Surrogate-model predictions

{"formula": "P63mc Ru7B3(11-20) on F-43m CdTe(110)", "xc": "ML-predicted r²SCAN+rVV10", "remark": "this method failed a lab check: work of separation", "ideal work of separation [J m⁻²]": 1.93}
{"formula": "I4/mcm W5Si3(110) on P-3m1 SnSe2(0001)", "xc": "ML-predicted r²SCAN+rVV10", "remark": "this method failed a lab check: work of separation", "ideal work of separation [J m⁻²]": 2.87}